ML estimates for known or invented materials (not calculations).

MnIn2SiSe6 [C2] | ML-r2SCAN+rVV10 | formation energy: -0.64 eV per atom